Estimates, from a fitted model

For each compound: ML-estimated total thermal conductivity [W/(m K)]; ML-estimated elastic modulus [GPa]; ML-estimated melting point [kelvin]; ML-estimated bulk modulus [GPa]
Al6Ge5Se2S15 1.81, 48.1, 1104, 34.1
YTm3S6 1.88, 90, 1836, 76
Cs0.94Li0.06CdBr3 0.425, 23.5, 790, 19.1
BeSiAs2 63, 142, 1697, 87
KYTe2O8 2.89, 101, 1448, 84
DySnCu2 28.3, 113, 1432, 92
SmZr0.2Te0.8F7 0.83, 44.1, 829, 33.3
Sr0.97Ca0.03O 6.2, 142, 2610, 93
orthorhombic Sc3GaO6 (No. 36) 6.4, 222, 2254, 181
SbAgSBr2 0.340, 26.3, 639, 23.5
Hg0.73Mg0.27Te 0.91, 35.9, 978, 39.0
GaGeO3 18.1, 161, 1598, 135
RhAl3 9.3, 190, 1599, 138
YNiS 11.5, 136, 1676, 101
P4/nmm YAsSe2O 1.86, 71, 1180, 58
SrFe2As1.16P0.84 3.27, 115, 1582, 72
cubic Cu3NbS3.83Se0.17 (No. 215) 3.61, 63, 1392, 44.2
orthorhombic iron oxybromide (FeOBr) (No. 59) 7.1, 48.3, 1024, 33.4
Cs2TePtO6 2.03, 52, 1270, 39.7
Ba0.9Sn0.1F2 1.92, 63, 1382, 55
Mg4ClO6F 3.08, 93, 1350, 70
Cs0.4Rb1.6SiCl6 0.61, 14.2, 684, 11.5
nickel(III) sulfide (Ni2S3) 8.6, 124, 1119, 96
tetragonal AgInS0.4O1.6 (No. 122) 1.55, 74, 1387, 89
IrSeF9 1.29, 22.5, 384, 16.7
Ca1.004Mg0.982Al0.0108B0.0002Mn0.003C2O6 5.7, 118, 1325, 97
Lu6Al10Pt2PbO28 3.05, 252, 1953, 205
NaH0.98F0.02 6.7, 40.1, 804, 20.7
Ca2.95Co0.05Al2Li3O12H0.28 2.84, 124, 1233, 91
lead tetrabromide (PbBr4) 0.55, 12.8, 394, 11.3
Cd(GdS2)2 2.36, 62, 1735, 72
Mg0.9Mn0.1SiN2Yb0.02O0.03 13.5, 259, 2086, 174